| crystal | symmetry | method | static εr |
|---|---|---|---|
| RbTaV₂O₈ | #62 | ML-DFT-HSE06 | 13.5 |